formula	method	valence offset (film less substrate) [eV]
Y6WO12(11-20) (R-3)/ZrO2(110) (Fm-3m)	ML-r2SCAN+rVV10 with HSE06 band edges	0.1
KCl(100) (Fm-3m)/BaO(100) (Fm-3m), lattice match 2	ML-r2SCAN+rVV10 with HSE06 band edges	-2.8
CuAlS2(103) (I-42d)/Ca2GeO4(100) (Pnma)	ML-r2SCAN+rVV10 with HSE06 band edges	2.1
Ba2TiSi2O8(110) (P4bm)/SnO(001) (P4/nmm)	ML-r2SCAN+rVV10 with HSE06 band edges	-3.9
CaO2(001) (I4/mmm)/SiGe(110) (F-43m)	ML-r2SCAN+rVV10 with HSE06 band edges	-1.3
P42/nmc ZrO2(001) on P43212 ZnP2(001)	ML-r2SCAN+rVV10 with HSE06 band edges	-3.4
F-43m AlP(110) on P21/c CaTa2O6(010)	ML-r2SCAN+rVV10 with HSE06 band edges	3.2
4H SiC(11-20)/BiO2(100) (C2/c)	ML-r2SCAN+rVV10 with HSE06 band edges	1.0